Within ML-r2SCAN+rVV10, amorphous Fe60In40 oxide (remark: a learned potential made the glass) is found to have a modulus of elasticity of 105 GPa.
rhombohedral Rb4Li2YInBr6Cl6 [R3, #146] was studied in ML-r2SCAN+rVV10, where its m_e* equals 1.04 m_0.
Within ML-hybrid DFT (HSE06), orthorhombic Ba2HgSe3 [Pnma, #62] is found to have a high-frequency relative permittivity of 6.19.
the Ga0.6875In0.3125Sb–In0.375Al0.625As0.875Sb0.125 heterointerface, pseudomorphic on InP(001) was studied in ML-HSE06 + spin-orbit coupling (remark: this method failed a lab check), where its valence band step from In0.375Al0.625As0.875Sb0.125 to In0.3125Ga0.6875Sb equals 1.13 eV.
Within ML-DFT (r2SCAN), trigonal NiPdBi2 [P-3m1, #164] is found to have a rigidity modulus of 33.2 GPa.
Within ML-DFT (r2SCAN), tetragonal MgCu2O4 [I41/a, #88] is found to have a valence-band hole effective mass of 4.7 m_0.
a trigonal Ba2C4GaPb(0001) slab [P-3m1, #164] was studied in ML-RPBE, where its energy of adsorption of NH (GGA-RPBE) equals 0.34 eV.
SiO2/HfO2 (amorphous, oxide dipole layer with Ca/Ge = 75/25) was studied in ML-DFT (r2SCAN) (remark: a learned potential made the glass; this method failed a lab check; the HfO2 is largely crystalline), where its shift in threshold voltage equals -0.689 V.